Machine-learning estimates, not calculations

CuAu-I ordered InGaAs2 (P-4m2), Mg on In's site next to Si on As's site, an ordered alloy
functional: surrogate HSE06 hybrid DFT
remark: shallow levels aren't counted
trap level E$_{t}$ − E$_{v}$ (2-/-): 0.39 eV

monoclinic ZrO$_{2}$, complex formed by Ga incorporated on the O sublattice and a F interstitial (Ga$_{O}$–F$_{i}$)
functional: surrogate HSE06 hybrid DFT
remark: shallow levels aren't counted
acceptor ionization energy (-/0): 3.36 eV